Estimated by a model fitted to DFT

Within ML-predicted r²SCAN+rVV10, F-43m ZnS(110) on R-3m RbNdO2(10-14) is found to have an interfacial work of separation of 0.61 J/m2. Within ML-predicted r²SCAN+rVV10, I4/mmm In(101) on I4/mmm NbGa3(112) is found to have an interfacial work of separation of 1.55 J/m2.